1. CsNaSb2S6 in Imm2: ML-r²SCAN bulk modulus 15.5 GPa
2. K2La2O(BO3)2 in P321: ML-r2SCAN+U bulk modulus 84 GPa